NaSbO3/KTaO3 on Ba0.5Pb0.5HfO3(001) | an ML model of a dielectric-dependent hybrid + SOC (remark: this method failed a lab check) | ΔEv (NaSbO3 relative to KTaO3) -0.27 eV
Sr0.5Pb0.5ZrO3–PbHfO3 heterointerface grown on KTa0.5Nb0.5O3(001) | an ML model of a dielectric-dependent hybrid + SOC (remark: this method failed a lab check) | ΔEv (Sr0.5Pb0.5ZrO3 relative to PbHfO3) 0.24 eV
LaAl0.75Lu0.25O3–LaGaO3 heterointerface grown on BiAl0.75Ga0.25O3(001) | an ML model of a dielectric-dependent hybrid + SOC (remark: this method failed a lab check) | ΔEv (LaAl0.75Lu0.25O3 relative to LaGaO3) 0.38 eV
Ca0.5Pb0.5SnO3–BaZrO3 heterointerface grown on BaSnO3(001) | an ML model of a dielectric-dependent hybrid + SOC (remark: this method failed a lab check) | ΔEv (Ca0.5Pb0.5SnO3 relative to BaZrO3) 0.90 eV
PbSnO3–KTa0.5Nb0.5O3 heterointerface grown on KTa0.5Nb0.5O3(001) | an ML model of a dielectric-dependent hybrid + SOC (remark: this method failed a lab check) | ΔEv (PbSnO3 relative to KTa0.5Nb0.5O3) 0.49 eV
Sr0.5Pb0.5Zr0.75Hf0.25O3/Ba0.5Sr0.5Sn0.75Ge0.25O3 on NaTa0.5Sb0.5O3(001) | an ML model of a dielectric-dependent hybrid + SOC (remark: this method failed a lab check) | ΔEv (Sr0.5Pb0.5Zr0.75Hf0.25O3 relative to Ba0.5Sr0.5Sn0.75Ge0.25O3) 1.59 eV
Y0.5Bi0.5Al0.25In0.75O3/LaAlO3 on LaAl0.75Ga0.25O3(001) | an ML model of a dielectric-dependent hybrid + SOC (remark: this method failed a lab check) | ΔEv (Y0.5Bi0.5Al0.25In0.75O3 relative to LaAlO3) 1.13 eV
CaZr0.5Sn0.5O3–CaTi0.75Ge0.25O3 heterointerface grown on BiLuO3(001) | an ML model of a dielectric-dependent hybrid + SOC (remark: this method failed a lab check) | ΔEv (CaZr0.5Sn0.5O3 relative to CaTi0.75Ge0.25O3) -0.73 eV
β-Al1.25In0.5Ga0.25O3–β-AlIn0.25Ga0.75O3 heterointerface grown on β-Ga2O3(010) | an ML model of a dielectric-dependent hybrid + SOC (remark: this method failed a lab check) | ΔEv (β-Al1.25In0.5Ga0.25O3 relative to β-AlIn0.25Ga0.75O3) -0.07 eV
SrTiO3/KTa0.75Nb0.25O3 on KTa0.5Nb0.5O3(001) | an ML model of a dielectric-dependent hybrid + SOC (remark: this method failed a lab check) | ΔEv (SrTiO3 relative to KTa0.75Nb0.25O3) 0.35 eV
YInO3–PbHf0.75Ti0.25O3 heterointerface grown on YInO3(001) | an ML model of a dielectric-dependent hybrid + SOC (remark: this method failed a lab check) | ΔEv (YInO3 relative to PbHf0.75Ti0.25O3) -0.73 eV
BiScO3/NaTaO3 on LaInO3(001) | an ML model of a dielectric-dependent hybrid + SOC (remark: this method failed a lab check) | ΔEv (BiScO3 relative to NaTaO3) 0.52 eV
LaAlO3/NaTa0.5Sb0.5O3 on LaAlO3(001) | an ML model of a dielectric-dependent hybrid + SOC (remark: this method failed a lab check) | ΔEv (LaAlO3 relative to NaTa0.5Sb0.5O3) 0.63 eV
Ba0.5Sr0.5Hf0.75Ti0.25O3–La0.5Y0.5LuO3 heterointerface grown on LaScO3(001) | an ML model of a dielectric-dependent hybrid + SOC (remark: this method failed a lab check) | ΔEv (Ba0.5Sr0.5Hf0.75Ti0.25O3 relative to La0.5Y0.5LuO3) -0.71 eV
β-(In0.25Ga0.75)2O3–β-AlGaO3 heterointerface grown on β-Ga2O3(001) | an ML model of a dielectric-dependent hybrid + SOC (remark: this method failed a lab check) | ΔEv (β-In0.5Ga1.5O3 relative to β-AlGaO3) 0.24 eV
La0.5Bi0.5ScO3–CaHfO3 heterointerface grown on Ba0.5Pb0.5TiO3(001) | an ML model of a dielectric-dependent hybrid + SOC (remark: this method failed a lab check) | ΔEv (La0.5Bi0.5ScO3 relative to CaHfO3) 1.24 eV
KTa0.75Nb0.25O3–BaHf0.75Ge0.25O3 heterointerface grown on AgTaO3(001) | an ML model of a dielectric-dependent hybrid + SOC (remark: this method failed a lab check) | ΔEv (KTa0.75Nb0.25O3 relative to BaHf0.75Ge0.25O3) 0.00 eV
La0.5Bi0.5GaO3–K0.5Ag0.5TaO3 heterointerface grown on PbTiO3(001) | an ML model of a dielectric-dependent hybrid + SOC (remark: this method failed a lab check) | ΔEv (La0.5Bi0.5GaO3 relative to K0.5Ag0.5TaO3) 0.41 eV
YLuO3–KNbO3 heterointerface grown on YLuO3(001) | an ML model of a dielectric-dependent hybrid + SOC (remark: this method failed a lab check) | ΔEv (YLuO3 relative to KNbO3) 0.10 eV
β-(Al0.375Ga0.625)2O3–β-(Al0.625Ga0.375)2O3 heterointerface grown on β-Ga2O3(001) | an ML model of a dielectric-dependent hybrid + SOC (remark: this method failed a lab check) | ΔEv (β-Al0.75Ga1.25O3 relative to β-Al1.25Ga0.75O3) 0.14 eV
PbHf0.5Ge0.5O3–NaTa0.75Nb0.25O3 heterointerface grown on LaScO3(001) | an ML model of a dielectric-dependent hybrid + SOC (remark: this method failed a lab check) | ΔEv (PbHf0.5Ge0.5O3 relative to NaTa0.75Nb0.25O3) 0.66 eV
YScO3–BaTiO3 heterointerface grown on PrScO3(001) | an ML model of a dielectric-dependent hybrid + SOC (remark: this method failed a lab check) | ΔEv (YScO3 relative to BaTiO3) -0.29 eV
β-(In0.25Ga0.75)2O3–β-Ga2O3 heterointerface grown on β-In0.25Ga1.75O3(−201) | an ML model of a dielectric-dependent hybrid + SOC (remark: this method failed a lab check) | ΔEv (β-In0.5Ga1.5O3 relative to β-Ga2O3) 0.20 eV
YInO3–LaAl0.5Sc0.5O3 heterointerface grown on SrTiO3(001) | an ML model of a dielectric-dependent hybrid + SOC (remark: this method failed a lab check) | ΔEv (YInO3 relative to LaAl0.5Sc0.5O3) 0.30 eV
Ba0.5Sr0.5TiO3–LaScO3 heterointerface grown on BaSn0.5Ge0.5O3(001) | an ML model of a dielectric-dependent hybrid + SOC (remark: this method failed a lab check) | ΔEv (Ba0.5Sr0.5TiO3 relative to LaScO3) 0.32 eV
β-(In0.25Ga0.75)2O3–β-(In0.125Ga0.875)2O3 heterointerface grown on β-Al0.5Ga1.5O3(−201) | an ML model of a dielectric-dependent hybrid + SOC (remark: this method failed a lab check) | ΔEv (β-In0.5Ga1.5O3 relative to β-In0.25Ga1.75O3) 0.19 eV
β-ScGaO3–β-Al1.25In0.25Ga0.5O3 heterointerface grown on β-Al0.25Ga1.75O3(−201) | an ML model of a dielectric-dependent hybrid + SOC (remark: this method failed a lab check) | ΔEv (β-ScGaO3 relative to β-Al1.25In0.25Ga0.5O3) 0.10 eV
Ba0.5Ca0.5TiO3–BaSnO3 heterointerface grown on Ba0.5Ca0.5TiO3(001) | an ML model of a dielectric-dependent hybrid + SOC (remark: this method failed a lab check) | ΔEv (Ba0.5Ca0.5TiO3 relative to BaSnO3) 0.84 eV
KNbO3–Ba0.5Sr0.5Hf0.75Ti0.25O3 heterointerface grown on KTaO3(001) | an ML model of a dielectric-dependent hybrid + SOC (remark: this method failed a lab check) | ΔEv (KNbO3 relative to Ba0.5Sr0.5Hf0.75Ti0.25O3) 0.24 eV
PbHf0.75Ti0.25O3–SrSn0.25Ti0.75O3 heterointerface grown on GdScO3(001) | an ML model of a dielectric-dependent hybrid + SOC (remark: this method failed a lab check) | ΔEv (PbHf0.75Ti0.25O3 relative to SrSn0.25Ti0.75O3) 0.93 eV
BaTiO3/NaTa0.5Nb0.5O3 on SrTiO3(001) | an ML model of a dielectric-dependent hybrid + SOC (remark: this method failed a lab check) | ΔEv (BaTiO3 relative to NaTa0.5Nb0.5O3) 0.55 eV
AgNbO3–BaSnO3 heterointerface grown on CaHfO3(001) | an ML model of a dielectric-dependent hybrid + SOC (remark: this method failed a lab check) | ΔEv (AgNbO3 relative to BaSnO3) 1.37 eV